Output of a DFT surrogate (not calculations)

At the ML-HSE06 with spin-orbit coupling where it matters level, Cr₂Si₂O₇ (C2/m) shows a mean electron effective mass of 1.93 electron masses.

At the ML-HSE06 + spin-orbit coupling level, the AlAs₀.₅₆₂₅Sb₀.₄₃₇₅/indium phosphide heterojunction, strained to GaAs (001) (remark: this method failed a lab check) shows an electron barrier from the first layer into the second of -0.24 eV.

According to ML-r2SCAN with HSE06's shift, Mg₀.₆₁Hf₀.₃₉O₁.₃₉ glass (remark: a learned potential made the glass; this method failed a lab check) has an estimated Tauc gap of 5.42 eV.

According to ML-r2SCAN+rVV10, cubic indium phosphide (110)/monoclinic manganese phosphorus trisulfide (001) (remark: this method failed a lab check) has a work of separation of 0.24 J/m².

At the ML-DFT-r2SCAN level, SrMn3AsN (Pnma) shows a formation energy of -0.68 eV per atom.

At the ML-r2SCAN+U level, Sr₅Cr₆CuTeO₁₈ (011) (P2₁2₁2₁) (from the bulk band edges) shows an ionization potential of 4.46 eV.

At the ML-r2SCAN+rVV10 with HSE06 band edges level, tetragonal Zr₃GeO₈(001) covered by rhombohedral Sb₂Te₂Se(0001) shows a valence offset (film less substrate) of 3.83 eV.

At the ML-r2SCAN+rVV10 level, As₈Te₉ (R-3m) shows an estimated band gap of 0.00 eV.

According to ML-DFT-r2SCAN, the (103) surface of Eu3Ti3MgAs4 (Pmmm) has a surface energy of 0.94 J/m².

According to ML-DFT-r2SCAN, La₄Co₂Rh (R32) has a shear modulus of 13.0 GPa.

According to ML-DD-r2SCANH with spin-orbit coupling, ordered Mg₀.₈Zn₀.₂Te (P3m1) has an estimated band gap of 2.96 eV.

According to ML-DFT-HSE06, Se₀.₃₉Te₀.₃₃As₀.₂Al₀.₀₈ glass (remark: a learned potential made the glass) has an estimated gap without tail states of 1.63 eV.

According to ML-r2SCAN+rVV10, Cu₃Au(111) deposited on lithium chloride (110) (remark: this method failed a lab check) has a work of separation of 0.52 J/m².

According to ML-DFT-r2SCAN, Mg₆Co₆Si₅Ge₅Au₂ (Cmmm) has a plasma frequency of 3.58 eV.

At the ML-DD-RSH-CAM level, a Lu-on-Al antisite in Lu₄Al₂Se₉ (P2₁/c) (remark: further charges may be stable) shows a transition level above valence band (0/-1) of 2.94 eV.

At the ML-r2SCAN+U level, BaFe₂(TiO₄)₂ (P2₁/c) shows a bulk modulus of 59 GPa.